ML estimates for possibly hypothetical materials (not simulated directly).

[ML-r2SCAN] Al2TiCs2H5Br8F3 [P21]: energy of formation = -1.6 eV/atom
[ML-r2SCAN+rVV10] a-In0.49Al0.21Y0.2Mg0.1O1.45 (remark: a learned potential made the glass): density = 5.5 g/cm³
[ML-r2SCAN] Zr0.82B0.08C0.1 metallic glass (remark: a learned potential made the glass): density = 6.3 g/cm³
[ML-r2SCAN] Mn3Si (trimanganese silicide) [Pm-3m], Mn_Si–Si_Mn double antisite, charge: 0: energy to exchange two nearby atoms = 1.5 eV
[ML-r2SCAN+rVV10] InYBr6 [C2]: energy of formation = -1.6 eV/atom
[ML-r2SCAN+rVV10] Bi2Se2S [Pnma], temperature: 300: mean lattice thermal conductivity with one isotope of each element at 300 K by the Boltzmann equation in r2SCAN = 1.0 W/(m K)
[ML-HSE06] ScY3Te4 [Cmmm]: estimated band gap = 0.0 eV
[ML-r2SCAN with HSE06 band edges] ScNi2 on top of c-BN (110) (remark: this method failed a lab check): electron barrier = 2.9 eV
[ML-r2SCAN] SiO2/HfO2 (amorphous, oxide dipole layer with U/Ag = 75/25) (remark: a learned potential made the glass; this method failed a lab check; the HfO2 is largely crystalline): threshold shift = -0.37 V
[ML-r2SCAN+rVV10] LiGaSe2 (LGSe) [P3m1]: shear modulus = 15 GPa
[ML-r2SCAN] (01-12) TiMg3O6 surface [R-3]: ionization energy = 5.8 eV
[ML-HSE06+SOC] Zn0.625Mg0.375S0.9375Te0.0625/Ge0.875Si0.125 heterostructure on GaAs(001) (remark: this method failed a lab check): hole barrier from the first layer into the second = -1.9 eV
[ML-r2SCAN+rVV10] a-Si–B–C–N (46 at.% Si, 14 at.% B, 8 at.% C and 32 at.% N, mass density 2.865 g cm⁻³) (remark: a learned potential made the glass): formation energy = -0.4 eV/atom
[ML-HSE06+SOC] In0.1875Ga0.8125As0.5P0.5/Ga0.75Al0.25As heterostructure on In0.375Ga0.625As(110) (remark: this method failed a lab check): hole barrier from the first layer into the second = 0.0 eV
[ML-r2SCAN+rVV10 with HSE06 band edges] InBiBa2S5 [Cmc21], tin dopant on an indium site (remark: further charges may be stable): transition level above valence band (+1/0) = 1.7 eV
[ML-r2SCAN+rVV10] Fe (110)/B-terminated ZrB2 (0001) (remark: this method failed a lab check): work of separation = 5.7 J/m²
[ML-r2SCAN+rVV10] AuBr (001) with a ThP (100) overlayer (remark: this method failed a lab check): work of separation = 0.7 J/m²
[ML-PBEsol+SOC] Ti6Ge5 [Ibam]: phonon-limited resistivity at 300 K = 178 μΩ cm
[ML-r2SCAN+rVV10] InAs (100) with a Ba2SnO4 (001) overlayer (remark: this method failed a lab check): work of separation = 0.7 J/m²
[ML-r2SCAN] (001) InLa2Ge2 surface [Pbam]: surface energy = 0.8 J/m2
[ML-r2SCAN+rVV10] CuPd (110)/BaO (001) (remark: this method failed a lab check): work of separation = 1.1 J/m²
[ML-HSE06] C5H6I3NaO7 [P21/m]: estimated band gap = 2.9 eV
[an ML model of a dielectric-dependent hybrid+SOC] LaAlO3/Pb0.5Sr0.5TiO3 heterostructure on LaAlO3(001) (remark: this method failed a lab check): electron barrier from the first layer into the second = -1.9 eV
[an ML model of a learned potential] amorphous germanium magnesium oxynitride (Mg/(Ge+Mg) = 0.45, N/(N+O) = 0.21): density = 3.6 g/cm³